ML-r²SCAN with HSE06's shift gives a-SiSbTeS (atomic ratio Si:Sb:Te:S = 6:32:57:5) (remark: a learned potential made the glass; this method failed a lab check) an estimated Tauc gap energy E_T of 0.8 eV.
ML-DFT-r2SCAN gives amorphous ZrO2 covered by Zr3La (remark: a learned potential made the glass) an unrelaxed work of adhesion of 3.6 J m-2.
ML-r²SCAN+rVV10 predicts that a stack of two PbSb2S4 monolayers (remark: this method failed a lab check) has an interfacial work of separation of 0.29 J m-2.
ML-DFT-r2SCAN gives a-Si–Sc–Al–O (23.3 at.% Si, 8.8 at.% Sc, 3.2 at.% Al and 64.7 at.% O) (remark: a learned potential made the glass) an energy of formation per atom of -3.1 eV/atom.
ML-DFT-r2SCAN predicts that Yb18Ti2Ga3Si7 [Immm] has a shear modulus of elasticity of 36 GPa.
ML-DFT-r2SCAN predicts that KCrSeS [R3m] has an electron effective mass m* of 0.6 mₑ.
ML-r²SCAN+rVV10 with HSE06 band edges predicts that Si(100) covered by BaSe(100) has a hole barrier from BaSe into Si of -1.6 eV.
ML-DFT-HSE06 predicts that a N atom occupying a Se lattice site (N_Se) in Ca5SeS4 [C2/m] (remark: further charges may be stable) has a (0/-1) acceptor level above the valence band of 1.3 eV.
an ML model of a dielectric-dependent hybrid+SOC gives the KTaO3/LaScxY1−xO3 (x = 0.25) interface (substrate: BaSn0.75Ti0.25O3(001)) (remark: this method failed a lab check) a hole barrier from KTaO3 into LaSc0.25Y0.75O3 of 0.1 eV.
ML-r²SCAN with HSE06's shift gives a-Zr–Sc–O (21.1 at.% Zr, 14.7 at.% Sc and 64.2 at.% O) (remark: a learned potential made the glass; this method failed a lab check) an estimated Tauc gap energy E_T of 5.2 eV.
ML-r²SCAN+rVV10 gives Al4Ga3Ni3Ag5S16 [P1] a ΔH_f of -0.7 eV/atom.
ML-HSE06+SOC gives the InAs1−xPx (x = 0.5)/CdS1−xTex (x = 0.6875) interface (substrate: InAs0.5625Sb0.4375(001)) (remark: this method failed a lab check) an electron barrier from InAs0.5P0.5 into CdS0.3125Te0.6875 of 0.5 eV.
ML-r²SCAN+rVV10 with HSE06 band edges gives the NiAl(110)/SnO2(101) interface (remark: this method failed a lab check) an E_c − E_F at the interface of -0.2 eV.
ML-DFT-r2SCAN gives fcc Ni(111) surface a WF of 4.9 eV.
ML-DFT-r2SCAN predicts that SrAu6Cu4 [P-6] has a shear modulus of elasticity of 26 GPa.
ML-DFT-r2SCAN gives LaCaIrZn [F-43m] an ω_p of 4.3 eV.